rhombohedral Fe<sub>3</sub>S<sub>3</sub>ClC (R3m) | ML-estimated highest phonon frequency ω_max | 1051 cm⁻¹
K<sub>6</sub>Sb<sub>2</sub>IrS<sub>8</sub> | ML-estimated highest phonon frequency ω_max | 373 cm⁻¹
Cs3FeCu3Ge2C6 | ML-estimated highest phonon frequency ω_max | 1351 cm⁻¹